Surrogate-model predictions

perovskite Ti3AlC(100)/rhombohedral InF3(11-20) interface; surrogate r2SCAN+rVV10 (remark: this method failed a lab check: work of separation); work of separation: 2.4 J/m²
monoclinic Ba2ZnO3(001)/cubic AlAs(100) interface; surrogate r2SCAN+rVV10; work of separation: 1.5 J/m²
tetragonal CuGaSe2(110)/orthorhombic KNbO3(010) interface; surrogate r2SCAN+rVV10; work of separation: 0.9 J/m²
NiAl(110) on top of B-terminated NbB2(0001); surrogate r2SCAN+rVV10 (remark: this method has passed no lab check, and failed one on pairs that react); work of separation: 3.3 J/m²
hexagonal La(0001)/hexagonal BaAgSb(0001) interface; surrogate r2SCAN+rVV10 (remark: this method failed a lab check: work of separation); work of separation: 1.1 J/m²
hexagonal La(0001)/cubic LaH2(110) interface; surrogate r2SCAN+rVV10; work of separation: 1.5 J/m²
L12 NbIr3(110)/L10 NbIr(101) interface; surrogate r2SCAN+rVV10; work of separation: 5.1 J/m²
Cmcm Fe3Al2Si4(001) on P63mc ZnS(10-10) [4H polytype]; surrogate r2SCAN+rVV10 (remark: this method failed a lab check: work of separation); work of separation: 1.5 J/m²